amorphous Bi0.57Hf0.21Nb0.22Ox by ML-r²SCAN with HSE06's shift (remark: a learned potential made the glass; this method failed a lab check) -> predicted Tauc gap 3.60 eV
Ti2AlGa2SiNi2 (space group P-6m2, #187) by ML-HSE -> predicted Eg 0.00 eV